Within ML-r2SCAN meta-GGA, monoclinic InZnHfOF5 in P2_1/c is found to have a valence-band hole effective mass of 2.01 m_e.

Within ML-HSE06 hybrid DFT, rhombohedral Sn3K4GeO6 in R3 is found to have an estimated band gap E_g of 2.03 eV.

the InP/Al0.125Ga0.875As0.1875Sb0.8125 interface, coherently strained to (001)-oriented InP was studied in ML-HSE06 + spin-orbit coupling (remark: this method failed a lab check), where its conduction-band offset (Al0.125Ga0.875As0.1875Sb0.8125 minus InP) equals 0.49 eV.

Within ML-r2SCAN meta-GGA, Ta with Ba in solid solution (550 K) is found to have a Gibbs free energy of grain boundary segregation of -1.70 eV.

Within ML-HSE06 hybrid DFT, amorphous Ge17As25Te49Se9 (remark: a learned potential made the glass) is found to have an estimated bandgap without tail states of 1.44 eV.

CoTi(PO4)2 in P21/m was studied in ML-r2SCAN+U, where its bulk modulus B equals 58 GPa.

the GaAs/Zn0.4375Mg0.5625S0.1875Se0.8125 interface, coherently strained to (001)-oriented GaAs was studied in ML-HSE06 + spin-orbit coupling (remark: this method failed a lab check), where its valence-band offset (GaAs minus Zn0.4375Mg0.5625S0.1875Se0.8125) equals 1.49 eV.

Within ML-r2SCAN meta-GGA, the (103) surface of Hf3FeRh2 in P4/mmm is found to have a surface energy σ of 1.93 J m⁻².